Surrogate-model predictions

Calculations on a single Mg atom replacing Ge and the O_i defect side by side in germanium with ML-HSE06 (remark: shallow levels aren't counted) yield a transition level above valence band (0/-2) of 0.1 eV. With ML-HSE06, we obtain for the nearest-neighbour pair of an empty Hf lattice site and Mn occupying one Hf site in monoclinic HfO2 (remark: shallow levels aren't counted) a transition level for +1/0 relative to the VBM of 1 eV. With estimated HSE06, we obtain for a nearest-neighbor pair of a Cr atom at an interstitial site and S in place of one N atom in wurtzite AlN [P63mc] (remark: shallow levels aren't counted) a +2/+1 thermodynamic level (from VBM) of 2.99 eV. With ML-predicted HSE06, we obtain for the C_i-Na_i complex in diamond cubic Si (remark: shallow levels aren't counted) a +1/0 level relative to the VBM of 0.59 eV.